Machine-learning estimates for real and hypothetical materials

Calculations on a dilute Se dopant in Sn (space group #141) with ML-DFT (r2SCAN) yield an impurity solution energy relative to its pure element of -0.20 eV. Calculations on a dilute Pt dopant in Zr (space group #194) with ML-DFT (r2SCAN) yield an impurity solution energy relative to its pure element of -1.28 eV. Calculations on a dilute Ho dopant in Fe (space group #229) with ML-DFT (r2SCAN) yield an impurity solution energy relative to its pure element of 2.07 eV. With ML-DFT (r2SCAN), we obtain for a dilute Mg dopant in In (space group #139) an impurity solution energy relative to its pure element of -0.02 eV.